These calculated values have been blurred a little, so none is exact

{"compound": "alpha-quartz GeO2", "space_group": "P3121", "system": "N on O's site next to interstitial H", "method": "approximate hybrid DFT (HSE06)", "transition level above valence band (+2/+1) [eV]": -0.04}
{"compound": "beta-Ga2O3", "system": "O–Hf complex (O_{i}–Hf_{Ga})", "method": "approximate hybrid DFT (HSE06)", "transition level above valence band (+2/+1) [eV]": 0.59}
{"compound": "monoclinic ordered Hf0.5Zr0.5O2", "space_group": "Pc", "system": "Sr–Al complex (Sr_{Hf}–Al_{Zr}), ordered alloy", "method": "approximate hybrid DFT (HSE06)", "remark": "the host may rearrange around Al_Zr–Sr_Hf(0); the host may rearrange around Al_Zr–Sr_Hf(-1)", "transition level above valence band (0/-1) [eV]": 0.92}
{"compound": "diamond-cubic Ge", "space_group": "Fd-3m", "system": "Ge vacancy", "method": "approximate hybrid DFT (HSE06)", "transition level above valence band (0/-1) [eV]": 0.2}
{"compound": "low quartz (SiO2)", "system": "Mg–F complex (Mg_{Si}–F_{O})", "method": "approximate hybrid DFT (HSE06)", "remark": "F_O–Mg_Si(-3) may not be converged; at or just beyond a band edge in HSE06", "transition level above valence band (-1/-3) [eV]": 7.76}
{"compound": "zircon-type ZrSiO4", "system": "N–N complex (N_{O}–N_{O})", "method": "approximate hybrid DFT (HSE06)", "transition level above valence band (0/-2) [eV]": 3.1}
{"compound": "alpha-Al2O3", "system": "vacancy–N complex (Vac_{O}–N_{O})", "method": "approximate hybrid DFT (HSE06)", "transition level above valence band (+3/+2) [eV]": 0.73}
{"compound": "m-HfO2", "system": "S–Lu complex (S_{O}–Lu_{Hf})", "method": "approximate hybrid DFT (HSE06)", "remark": "a level of Lu_Hf–S_O may be missing", "transition level above valence band (+3/+1) [eV]": 1.63}
{"compound": "C-type Sc2O3", "system": "substitutional N impurity at the O site (N_{O})", "method": "approximate hybrid DFT (HSE06)", "transition level above valence band (+2/0) [eV]": 1.7}
{"compound": "2H-WSe2", "space_group": "P63/mmc", "system": "P on Se's site next to a vacancy of Se", "method": "approximate hybrid DFT (HSE06)", "remark": "P_Se–v_Se(-2) has its parts in two layers", "transition level above valence band (-1/-2) [eV]": 1.34}
{"compound": "4H-SiC", "system": "silicon divacancy (Vac_{Si}–Vac_{Si})", "method": "approximate hybrid DFT (HSE06)", "remark": "v_Si–v_Si(-3) can rearrange into a lower defect; the host may rearrange around v_Si–v_Si(-3); v_Si–v_Si(-4) can rearrange into a lower defect; v_Si–v_Si(-4) may not be converged", "transition level above valence band (-3/-4) [eV]": 2.97}
{"compound": "h-BN", "system": "vacancy–N complex (Vac_{B}–N_{B})", "method": "approximate hybrid DFT (HSE06)", "remark": "N_B–v_B(+2) may not be converged", "transition level above valence band (+2/+1) [eV]": 1.01}
{"compound": "2H-MoS2", "system": "Nb–F complex (Nb_{Mo}–F_{S})", "method": "approximate hybrid DFT (HSE06)", "transition level above valence band (0/-1) [eV]": 1.3}
{"compound": "zinc-blende GaAs", "space_group": "F-43m", "system": "Li–Cu complex (Li_{i}–Cu_{Ga})", "method": "approximate hybrid DFT (HSE06)", "transition level above valence band (0/-1) [eV]": 0.77}